According to ML-DFT-r2SCAN, GaNbO4 (gallium niobate) (C2/m, no. 12) has a high-frequency dielectric constant of 4.19.
At the ML-r2SCANh level, Hf3O16Si2Zr3 (P1, no. 1) shows a high-frequency dielectric constant of 4.11.
According to ML-DFT-r2SCAN, As4MgSi2Zn (I-4, no. 82) has a high-frequency dielectric constant of 9.9.
At the ML-DFT-HSE06 level, H2O4Se (P-4n2, no. 118) shows a high-frequency dielectric constant of 2.53.